Approximate values from a learned model for materials that may not exist.

Q: What does ML-HSE06+SOC give for a Ge/In0.3125Ga0.6875As0.125P0.875 heterostructure, (001) orientation, at the in-plane lattice constant of In0.75Al0.25As (remark: this method failed a lab check)?
A: The valence band lineup (Ge measured from In0.3125Ga0.6875As0.125P0.875) is 0.72 eV.

Task: estimate the ML-HSE06+SOC result for an InP/Al0.9375In0.0625As heterostructure, (110) orientation, at the in-plane lattice constant of InAs (remark: this method failed a lab check).
Answer: valence band lineup (InP measured from In0.0625Al0.9375As) -0.10 eV

Q: What does ML-HSE06+SOC give for an In0.5625Al0.4375As0.3125Sb0.6875/In0.3125Al0.6875As0.5625Sb0.4375 heterostructure, (001) orientation, at the in-plane lattice constant of InAs0.625Sb0.375 (remark: this method failed a lab check)?
A: The valence band lineup (In0.5625Al0.4375As0.3125Sb0.6875 measured from In0.3125Al0.6875As0.5625Sb0.4375) is 0.08 eV.

Task: estimate the ML-HSE06+SOC result for an AlSb0.5625P0.4375/In0.6875Al0.3125As0.875P0.125 heterostructure, (001) orientation, at the in-plane lattice constant of Al0.5Ga0.5As (remark: this method failed a lab check).
Answer: valence band lineup (AlP0.4375Sb0.5625 measured from In0.6875Al0.3125As0.875P0.125) 0.17 eV

Task: estimate the ML-HSE06+SOC result for a Zn0.625Mg0.375S0.125Te0.875/GaSb heterostructure, (001) orientation, at the in-plane lattice constant of ZnTe (remark: this method failed a lab check).
Answer: valence band lineup (Zn0.625Mg0.375S0.125Te0.875 measured from GaSb) -1.09 eV

Q: What does ML-HSE06+SOC give for In0.4375Ga0.5625As/Hg0.4375Cd0.0625Mg0.5S0.4375Te0.5625 on GaAs0.3125Sb0.6875(001) (remark: this method failed a lab check)?
A: The valence band lineup (In0.4375Ga0.5625As measured from Hg0.4375Cd0.0625Mg0.5S0.4375Te0.5625) is 0.36 eV.

Task: estimate the ML-HSE06+SOC result for a GaSb/Mg0.6875Zn0.3125Te heterostructure, (110) orientation, at the in-plane lattice constant of GaSb (remark: this method failed a lab check).
Answer: valence band lineup (GaSb measured from Zn0.3125Mg0.6875Te) 1.21 eV

Q: What does ML-HSE06+SOC give for a GaP0.1875As0.8125/In0.75Ga0.25As0.9375P0.0625 heterostructure, (001) orientation, at the in-plane lattice constant of GaP0.5625Sb0.4375 (remark: this method failed a lab check)?
A: The valence band lineup (GaAs0.8125P0.1875 measured from In0.75Ga0.25As0.9375P0.0625) is -0.15 eV.

Q: What does ML-HSE06+SOC give for a Ga0.0625In0.9375P/GaAs heterostructure, (001) orientation, at the in-plane lattice constant of InP (remark: this method failed a lab check)?
A: The valence band lineup (In0.9375Ga0.0625P measured from GaAs) is -0.58 eV.

Task: estimate the ML-HSE06+SOC result for a Ga0.9375In0.0625N/Zn0.6875Mg0.3125O heterostructure, (10−10) orientation, at the in-plane lattice constant of Mg0.125Zn0.875O (remark: this method failed a lab check).
Answer: valence band lineup (In0.0625Ga0.9375N measured from Mg0.3125Zn0.6875O) 0.29 eV

Q: What does ML-HSE06+SOC give for In0.125Al0.125Ga0.75As/ZnSe on InP(001) (remark: this method failed a lab check)?
A: The valence band lineup (In0.125Al0.125Ga0.75As measured from ZnSe) is 0.78 eV.

Task: estimate the ML-HSE06+SOC result for an InAs/Ga0.8125In0.1875Sb heterostructure, (110) orientation, at the in-plane lattice constant of InAs (remark: this method failed a lab check).
Answer: valence band lineup (InAs measured from In0.1875Ga0.8125Sb) -0.72 eV

Task: estimate the ML-HSE06+SOC result for Ge/In0.0625Al0.4375Ga0.5As on Si(001) (remark: this method failed a lab check).
Answer: valence band lineup (Ge measured from In0.0625Al0.4375Ga0.5As) 0.83 eV

Task: estimate the ML-HSE06+SOC result for a Sn0.125Ge0.875/Ge0.15625Si0.84375 heterostructure, (001) orientation, at the in-plane lattice constant of Si0.375Ge0.625 (remark: this method failed a lab check).
Answer: valence band lineup (Ge0.875Sn0.125 measured from Si0.84375Ge0.15625) 0.91 eV

Q: What does ML-HSE06+SOC give for a Ge0.875Si0.125/ZnSe0.625S0.375 heterostructure, (110) orientation, at the in-plane lattice constant of InAs (remark: this method failed a lab check)?
A: The valence band lineup (Si0.125Ge0.875 measured from ZnS0.375Se0.625) is 1.35 eV.

Q: What does ML-HSE06+SOC give for a Zn0.75Cd0.25S0.5Te0.5/InP heterostructure, (001) orientation, at the in-plane lattice constant of In0.5625Al0.4375P (remark: this method failed a lab check)?
A: The valence band lineup (Zn0.75Cd0.25S0.5Te0.5 measured from InP) is 0.03 eV.